# Approximate values from a learned model for possibly hypothetical materials

Cs(NH3)2F (Ibam)
functional: ML-r²SCAN+rVV10
CBM effective mass: 0.49 m_e

amorphous La-In-O (cation ratio La:In = 85:15)
functional: ML-r2SCAN meta-GGA
remark: a learned potential made the glass
low-frequency dielectric constant: 25.0

Y2N4S (Fd-3m)
functional: ML-r2SCAN meta-GGA
predicted band gap: 0.49 eV

TiPdGe/3C-SiC(100) contact
functional: ML-r²SCAN with HSE06 band edges
remark: this method failed a lab check
barrier height Φ_Bn: 0.33 eV

ruthenium arsenide (Pm-3m)
functional: ML-DFT (PBEsol)
electrical resistivity at 300 K: 27.3 μΩ·cm

amorphous Sb35Mo17Te48
functional: ML-r²SCAN+rVV10
remark: a learned potential made the glass
mass density (ρ): 5.99 g cm⁻³

SrSn0.25Ti0.75O3/AgTaO3 on KTa0.25Nb0.75O3(001)
functional: an ML model of a dielectric-dependent hybrid + SOC
remark: this method failed a lab check
ΔE_v (first layer relative to the second layer): -0.51 eV

BaAgP (P6_3/mmc), (10-13) facet
functional: ML-r2SCAN meta-GGA
ionisation energy: 2.69 eV

MnPTe3 in bilayer form
functional: ML-r²SCAN+rVV10
remark: this method failed a lab check
work of separation W_sep: 0.286 J m⁻²

Sb2NpO6 (Pnnm)
functional: ML-r2SCAN meta-GGA
CBM effective mass: 11.8 m_e

Be2CrTaN4 (P2/m), neutral missing Cr atom (v_Cr), Cr-rich conditions
functional: ML-r2SCAN meta-GGA
E_form: 4.48 eV

Al0.125Ga0.875As0.875Sb0.125–Al0.6875In0.3125Sb heterointerface (substrate: Al0.625Ga0.375As0.1875Sb0.8125(001))
functional: ML-HSE06 + SOC
remark: this method failed a lab check
ΔE_c (second layer relative to the first layer): 0.95 eV